About these data: all values are estimated by a machine-learned model of the named method and are neither calculated nor measured. Some random noise has been added.

What does estimated HSE give for the binding energy (positive if they attract) (between neutral defects) of Br on Si's site next to Sc on Si's site in zinc-blende SiGe (F-43m, an ordered alloy)? 1.1 eV.
Within estimated HSE, the association energy for neutral defects (positive if bound) for a complex of substitutional Ta and an Au interstitial defect in diamond-cubic Ge (#227) comes to 2.4 eV.
System: the Ta_Si-Mg_Si associate in diamond cubic silicon; functional: estimated HSE; pair binding energy for neutral defects (positive means attraction): 2.6 eV.
Checked the estimated HSE binding energy of the complex (positive = bound) for neutral defects for a vacancy of Al next to vanadium on Al's site in α-Al2O3 (R-3c) and got about 6.4 eV.
The table lists the estimated r²SCAN relaxed separation energy per unit area for Zn(0001) bonded to Ti-terminated Ti5Si3(10-11) with O impurities at 9.8e14 cm⁻² in between (remark: not checked against measurements) as 0.34 J m⁻².
